Surrogate-model predictions

monoclinic HfO2 [P21/c], interstitial Ni next to interstitial vanadium (V, which isn't a vacancy) by estimated HSE06 (remark: shallow levels aren't counted) -> (+1/+2) charge transition level above the VBM 3.09 eV
Hf0.5Zr0.5O2 in hafnia's polar orthorhombic form, with Hf and Zr in alternate (001) planes, Cd_Zr-S_O complex by surrogate HSE06 (remark: shallow levels aren't counted) -> energy of the +6/+4 transition above the valence band top 0.63 eV